Properties predicted by machine learning for real and hypothetical materials (not first-principles results).

We ran ML-r2SCAN meta-GGA on Sn4PoSe3 (Pm) and found that its total (electronic + ionic) dielectric constant is 40.5.
We ran ML-r2SCAN+rVV10 on amorphous zirconium strontium oxynitride (Zr0.92Sr0.08O1.42N0.333) (remark: a learned potential made the glass) and found that its Young's modulus E is 134 GPa.